Surrogate-model predictions

Within estimated r²SCAN+rVV10, a cubic barium sulfide (100)/cubic strontium telluride (100) stack is found to have a W_sep of 0.89 J/m².